| formula | symmetry | method | predicted min. direct gap (incl. SOC) [eV] |
|---|---|---|---|
| C20H18F8Br2N4O2 | P-1 | ML-DFT-HSE06 | 4.8 |
| Rb2Yb2SbP | P4mm, #99 | ML-r2SCAN+rVV10 | 0.1 |
| NbAsO4 | Pna21 | ML-DFT-HSE06 | 4.1 |
| HgInPSe | R3m | ML-r2SCAN+rVV10 | 0.2 |
| KNb13O33 | P1, #1 | ML-GW (G0W0@r2SCAN) | 4.0 |
| Zr2Se2IBr10Cl | Pm, #6 | ML-r2SCAN+rVV10 | 1.9 |
| Sn5(TeO4)6 | R-3, #148 | ML-DFT-HSE06 | 3.4 |
| H11C27S5Br4N3O5 | P21/c | ML-DFT-HSE06 | 2.4 |
| HfTi2Ni4Sb4 | I-42m, #121 | ML-DFT-HSE06 | 1.3 |
| Nb3SI7 | P3m1, #156 | ML-DFT-HSE06 | 1.2 |
| Sb2Tc4Se11 | C2/c, #15 | ML-DFT-HSE06 | 1.1 |
| Ba2GeTe5 | Cm, #8 | ML-r2SCAN+rVV10 | 0.4 |
| RbKIn2Cl4 | P2/m, #10 | ML-r2SCAN+rVV10 | 3.1 |
| SrMnCd2F8 | I-4m2, #119 | ML-DFT-r2SCAN | 2.9 |
| Sr4Sb2ICl | P-1, #2 | ML-r2SCAN+rVV10 | 1.3 |
| Gd3Po2BiS2O8 | C2, #5 | ML-DFT-r2SCAN | 1.6 |
| NpCl4F | I-4, #82 | ML-DFT-HSE06 | 2.2 |
| Sr2YPaP4 | P2/m, #10 | ML-DFT-HSE06 | 0.9 |
| Ba3Sr3Sb2As2 | P63/mmc, #194 | ML-r2SCAN+rVV10 | 0.9 |
| PbTaO3N | P21, #4 | ML-DFT-r2SCAN | 2.4 |
| Pb2In2Ge2O9 | Pna21 | ML-DFT-HSE06 | 4.0 |
| LaAgOTe | P4/nmm | ML-DFT-r2SCAN | 1.7 |
| CeYTe4W4Se4S4 | C2/c | ML-DFT-HSE06 | 1.1 |
| LiSc3Ga2Sb4As | P-43m, #215 | ML-DFT-HSE06 | 0.5 |